Formula	Space group	Theory	Interband ε2 (2 eV)
La2Mg2Ga15	R-3m	ML-DFT-r2SCAN	29.6